Estimates, from a fitted model

For each compound: ML-estimated bandgap [electronvolts]; ML-estimated static dielectric constant; ML-estimated Debye temperature [K]; ML-estimated room-temperature thermal conductivity [W/(cm K)]
Nd2NiO8Y2Zn 3.32, 21, 430, 0.0175
Na0.7Li0.3AlSi3O8 7.57, 6.2, 550, 0.0216
EuO9W2Y 3.83, 14, 360, 0.0349
CsRhBr4 1.77, 5.5, 120, 0.0065
NiO4Sm2 3.40, 24, 390, 0.0297
Al4H6O6Pt 4.88, 7.7, 560, 0.057
NdO8Se2V 2.69, 17, 350, 0.0157
INSn 1.67, 13, 190, 0.050